- Sr₂LaZn₂GaO₇ in Ima2: ML-r2SCAN and HSE06 largest longitudinal d 7.2 pC/N